| crystal | space group | theory | effective hole mass [m0] |
|---|---|---|---|
| MgGe₄Mo₂Se₁₂ | C2, monoclinic | ML-r²SCAN+U | 2.65 |